Values estimated by a neural network for materials that may not exist (not first-principles results).

ML-DD-RSH-CAM gives a tellurium substitutional on phosphorus in Ca6Bi2AsP in P21/c (remark: further charges may be stable) an ε(+/0) − Ev of 1.5 eV.